Neural-network predictions (not simulated directly).

Task: estimate the ML-r2SCAN+rVV10 result for a two-layer MnI₂ slab (remark: this method failed a lab check).
Answer: work of separation 0.20 J/m²

Q: What does ML-r2SCAN+rVV10 give for a two-layer MgCr₂S₄ slab (remark: this method failed a lab check)?
A: The work of separation is 0.34 J/m².

Task: estimate the ML-r2SCAN+rVV10 result for a two-layer Ca₂CuO₂Br₂ slab (remark: this method failed a lab check).
Answer: work of separation 0.27 J/m²

Task: estimate the ML-r2SCAN+rVV10 result for a two-layer Na₂MgSe₂O₆(H₂O)₂ slab (remark: this method failed a lab check).
Answer: work of separation 0.36 J/m²

Task: estimate the ML-r2SCAN+rVV10 result for bilayer InTeCl (remark: this method failed a lab check).
Answer: work of separation 0.21 J/m²

Q: What does ML-r2SCAN+rVV10 give for a two-layer InSe slab (remark: this method failed a lab check)?
A: The work of separation is 0.24 J/m².

Task: estimate the ML-r2SCAN+rVV10 result for a two-layer PtTeSe slab (remark: this method failed a lab check).
Answer: work of separation 0.39 J/m²

Q: What does ML-r2SCAN+rVV10 give for a two-layer Nb₂CuSe₄ slab (remark: this method failed a lab check)?
A: The work of separation is 0.40 J/m².

Q: What does ML-r2SCAN+rVV10 give for a two-layer TiBr₂ slab (remark: this method failed a lab check)?
A: The work of separation is 0.20 J/m².

Q: What does ML-r2SCAN+rVV10 give for a two-layer Ni(OH)₂ slab (remark: this method failed a lab check)?
A: The work of separation is 0.64 J/m².

Q: What does ML-r2SCAN+rVV10 give for a two-layer CrSBr slab (remark: this method failed a lab check)?
A: The work of separation is 0.24 J/m².

Q: What does ML-r2SCAN+rVV10 give for a two-layer MnTe₂ slab (remark: this method failed a lab check)?
A: The work of separation is 0.38 J/m².

Task: estimate the ML-r2SCAN+rVV10 result for a two-layer HfTiTe₄ slab (remark: this method failed a lab check).
Answer: work of separation 0.34 J/m²

Q: What does ML-r2SCAN+rVV10 give for a two-layer VAgP₂S₆ slab (remark: this method failed a lab check)?
A: The work of separation is 0.25 J/m².

Task: estimate the ML-r2SCAN+rVV10 result for bilayer RhBr3 (remark: this method failed a lab check).
Answer: work of separation 0.23 J/m²

Q: What does ML-r2SCAN+rVV10 give for a two-layer HfTeSe₄ slab (remark: this method failed a lab check)?
A: The work of separation is 0.28 J/m².

Q: What does ML-r2SCAN+rVV10 give for a two-layer TaCl₂ slab (remark: this method failed a lab check)?
A: The work of separation is 0.24 J/m².

Q: What does ML-r2SCAN+rVV10 give for bilayer Ta2AgF12 (remark: this method failed a lab check)?
A: The work of separation is 0.26 J/m².

Task: estimate the ML-r2SCAN+rVV10 result for a two-layer MnGeTe₃ slab (remark: this method failed a lab check).
Answer: work of separation 0.33 J/m²

Q: What does ML-r2SCAN+rVV10 give for bilayer InBr2 (remark: this method failed a lab check)?
A: The work of separation is 0.19 J/m².

Task: estimate the ML-r2SCAN+rVV10 result for a two-layer CrI₃ slab (remark: this method failed a lab check).
Answer: work of separation 0.21 J/m²

Task: estimate the ML-r2SCAN+rVV10 result for a two-layer Nb₅P₂Se₄ slab (remark: this method failed a lab check).
Answer: work of separation 0.40 J/m²

Q: What does ML-r2SCAN+rVV10 give for a two-layer RbMg₅Br₁₁ slab (remark: this method failed a lab check)?
A: The work of separation is 0.22 J/m².

Task: estimate the ML-r2SCAN+rVV10 result for a two-layer Cs₂Sn(OH)₆ slab (remark: this method failed a lab check).
Answer: work of separation 0.41 J/m²

Q: What does ML-r2SCAN+rVV10 give for a two-layer VCrSe₅ slab (remark: this method failed a lab check)?
A: The work of separation is 0.42 J/m².

Q: What does ML-r2SCAN+rVV10 give for bilayer Ca(OH)2(H2O) (remark: this method failed a lab check)?
A: The work of separation is 0.58 J/m².

Task: estimate the ML-r2SCAN+rVV10 result for bilayer TaOsS4 (remark: this method failed a lab check).
Answer: work of separation 0.36 J/m²

Q: What does ML-r2SCAN+rVV10 give for a two-layer BiCu₂Te₄ slab (remark: this method failed a lab check)?
A: The work of separation is 0.44 J/m².

Task: estimate the ML-r2SCAN+rVV10 result for a two-layer LuOI slab (remark: this method failed a lab check).
Answer: work of separation 0.26 J/m²

Q: What does ML-r2SCAN+rVV10 give for a two-layer LuBiS₃ slab (remark: this method failed a lab check)?
A: The work of separation is 0.30 J/m².

Q: What does ML-r2SCAN+rVV10 give for a two-layer Ta₂CS₂ slab (remark: this method failed a lab check)?
A: The work of separation is 0.38 J/m².

Q: What does ML-r2SCAN+rVV10 give for a two-layer LiBiP₂S₆ slab (remark: this method failed a lab check)?
A: The work of separation is 0.24 J/m².